ML estimates for known or invented materials (not simulated directly).

With ML-r2SCAN with HSE06's shift, we obtain for amorphous Mo44La40Al16 oxide (remark: a learned potential made the glass; this method failed a lab check) a predicted E_g (Tauc) of 4.23 eV. Calculations on amorphous gallium-cobalt-tellurium (46 at.% Ga, 7 at.% Co and 47 at.% Te) with ML-r2SCAN with HSE06's shift (remark: a learned potential made the glass; this method failed a lab check) yield a predicted E_g (Tauc) of 1.07 eV. With ML-r2SCAN with HSE06's shift, we obtain for amorphous Bi48Ti43S9 oxide (remark: a learned potential made the glass; this method failed a lab check) a predicted E_g (Tauc) of 3.71 eV. With ML-r2SCAN with HSE06's shift, we obtain for amorphous Sb7Ga9Se84 (remark: a learned potential made the glass; this method failed a lab check) a predicted E_g (Tauc) of 1.28 eV. Calculations on amorphous Hf67B28Al5 oxynitride with 18% N with ML-r2SCAN with HSE06's shift (remark: a learned potential made the glass; this method failed a lab check) yield a predicted E_g (Tauc) of 4.34 eV. With ML-r2SCAN with HSE06's shift, we obtain for amorphous Si-B-Ge-Ca-O (cation ratio Si:B:Ge:Ca = 45:36:13:6) (remark: a learned potential made the glass; this method failed a lab check) a predicted E_g (Tauc) of 6.33 eV. With ML-r2SCAN with HSE06's shift, we obtain for amorphous Si67P21Al12 oxide (remark: a learned potential made the glass; this method failed a lab check) a predicted E_g (Tauc) of 7.56 eV. With ML-r2SCAN with HSE06's shift, we obtain for amorphous B-La-Ta-O (cation ratio B:La:Ta = 66:24:10) (remark: a learned potential made the glass; this method failed a lab check) a predicted E_g (Tauc) of 5.69 eV.